Estimates for ideal, clean interfaces

{"formula": "tetragonal WSi2 (101)/hexagonal Sr (0001) stack", "xc": "surrogate r2SCAN+rVV10", "work of separation W_sep [J/m2]": 2.28}